Estimated by a model fitted to DFT

{"compound": "monoclinic ZrO2", "space_group": "P21/c", "system": "Na on Zr's site next to Nb on Zr's site", "method": "ML-predicted HSE06", "remark": "shallow levels aren't counted", "charge-state transition level (0/2-) referenced to the VBM [eV]": 1.42}
{"compound": "α-Al2O3", "space_group": "R-3c", "system": "Nb on Al's site next to Y on Al's site", "method": "ML-predicted HSE06", "remark": "shallow levels aren't counted", "charge-state transition level (2+/1+) referenced to the VBM [eV]": 3.78}
{"compound": "aluminium nitride (AlN)", "system": "C-C pair (C_N–C_i)", "method": "ML-HSE06", "remark": "shallow levels aren't counted", "charge-state transition level (0/1-) under the CBM [eV]": 2.21}
{"compound": "HfSiO4", "space_group": "I41/amd", "system": "As on Hf's site next to Fe on Hf's site", "method": "ML-predicted HSE06", "remark": "shallow levels aren't counted", "charge-state transition level (3-/5-) referenced to the VBM [eV]": 6.4}
{"compound": "cubic yttrium sesquioxide", "system": "Ni-Si pair (NiY–SiY)", "method": "ML-predicted HSE06", "complex binding energy (Ni_Y^3- + Si_Y^1- ⇌ (Ni_Y-Si_Y)^4-, positive = bound) [eV]": 0.3}
{"compound": "disilicon dinitride oxide (Si2N2O)", "space_group": "#36", "system": "Cl-Cu pair (ClO–CuSi)", "method": "estimated HSE06", "remark": "shallow levels aren't counted", "charge-state transition level (0/1-) referenced to the VBM [eV]": 1.9}
{"compound": "gallium monoarsenide (GaAs)", "system": "Fe-Na pair (Fe_i–Na_i)", "method": "ML-predicted HSE06", "remark": "shallow levels aren't counted", "charge-state transition level (2+/1+) referenced to the VBM [eV]": 0.43}
{"compound": "indium monophosphide (InP)", "system": "Mn-Nb pair (MnIn–NbIn)", "method": "ML-predicted HSE06", "complex binding energy (Fermi energy at the conduction band edge, positive = bound) [eV]": 0.15}
{"compound": "zinc monoxide (ZnO)", "system": "Ge-Se pair (GeZn–SeO)", "method": "ML-estimated HSE06", "remark": "shallow levels aren't counted", "charge-state transition level (2+/1+) under the CBM [eV]": 0.28}
{"compound": "SnO", "space_group": "P4/nmm", "system": "Br migration by the interstitial mechanism, tetragonal, charge +1", "method": "ML-estimated r²SCAN", "migration barrier [eV]": 0.68}
{"compound": "β-gallium sesquioxide", "system": "P-Si pair (PO–SiGa)", "method": "surrogate HSE06", "complex binding energy (P_O^1- + Si_Ga^1+ ⇌ (P_O-Si_Ga)^0, positive = bound) [eV]": 0.35}
{"compound": "tetragonal SrTiO3", "space_group": "I4/mcm", "system": "La on Sr's site next to Te on O's site", "method": "estimated HSE06", "remark": "shallow levels aren't counted", "charge-state transition level (5+/3+) referenced to the VBM [eV]": 0.96}